# Predictions of a model fitted to DFT for materials that may not exist (not simulated directly)

formula	theory	remark	electron barrier [eV]
Ti<sub>5</sub>Sn<sub>3</sub> deposited on c-BN(110)	ML-r²SCAN with HSE06 band edges	this method failed a lab check	3.08